Learned estimates of DFT results for materials that may not exist

compound; functional; remark; electron Schottky barrier [eV]
monolayer GaSe on RhTe2; ML-r²SCAN+rVV10 with HSE06 band edges; this method failed a lab check; 1.46
scandium(0001) contact to ML hafnium disulfide; ML-r²SCAN+rVV10 with HSE06 band edges; this method failed a lab check; 0.34
HfSiS contact to ML antimonene; ML-r²SCAN+rVV10 with HSE06 band edges; this method failed a lab check; 1.22
vanadium diselenide contact to ML zirconium diselenide; ML-r²SCAN+rVV10 with HSE06 band edges; this method failed a lab check; 0.36
gallium(010) contact to ML titanium trisulfide; ML-r²SCAN+rVV10 with HSE06 band edges; this method failed a lab check; 0.18
monolayer PdSe2 on TiN(100); ML-r²SCAN+rVV10 with HSE06 band edges; this method failed a lab check; 0.66
thallium(0001) contact to ML WSSe (S side down); ML-r²SCAN+rVV10 with HSE06 band edges; this method failed a lab check; 0.21
gold(111) contact to ML hafnium disulfide; ML-r²SCAN+rVV10 with HSE06 band edges; this method failed a lab check; 0.31
monolayer MoSSe (S side down) on TiN(110); ML-r²SCAN+rVV10 with HSE06 band edges; this method failed a lab check; 0.31
monolayer ZrSe2 on Tl(0001); ML-r²SCAN+rVV10 with HSE06 band edges; this method failed a lab check; 0.21
palladium ditelluride contact to ML hafnium diselenide; ML-r²SCAN+rVV10 with HSE06 band edges; this method failed a lab check; 0.27
niobium nitride (100) contact to ML zirconium disulfide; ML-r²SCAN+rVV10 with HSE06 band edges; this method failed a lab check; 0.33
vanadium ditelluride contact to ML WSi₂N₄; ML-r²SCAN+rVV10 with HSE06 band edges; this method failed a lab check; 1.78
tantalum disulfide contact to ML WSi₂N₄; ML-r²SCAN+rVV10 with HSE06 band edges; this method failed a lab check; 2.40
aluminum(100) contact to ML gallium(II) sulfide; ML-r²SCAN+rVV10 with HSE06 band edges; this method failed a lab check; 0.84
nickel monoaluminide (110) contact to ML platinum ditelluride; ML-r²SCAN+rVV10 with HSE06 band edges; this method failed a lab check; 0.86
zirconium carbide (100) contact to ML indium monoselenide; ML-r²SCAN+rVV10 with HSE06 band edges; this method failed a lab check; 0.10
monolayer SnSe2 on CoSi2(110); ML-r²SCAN+rVV10 with HSE06 band edges; this method failed a lab check; 0.29
monolayer antimonene on Nb2CS2; ML-r²SCAN+rVV10 with HSE06 band edges; this method failed a lab check; 1.59
zinc(0001) contact to ML WSi₂N₄; ML-r²SCAN+rVV10 with HSE06 band edges; this method failed a lab check; 0.96
scandium(10-10) contact to ML gallium(II) sulfide; ML-r²SCAN+rVV10 with HSE06 band edges; this method failed a lab check; 1.69
cobalt disilicide (110) contact to ML molybdenum disulfide; ML-r²SCAN+rVV10 with HSE06 band edges; this method failed a lab check; 0.58
vanadium disulfide contact to ML gallium selenide; ML-r²SCAN+rVV10 with HSE06 band edges; this method failed a lab check; 2.08
cobalt disilicide (110) contact to ML WSi₂N₄; ML-r²SCAN+rVV10 with HSE06 band edges; this method failed a lab check; 1.78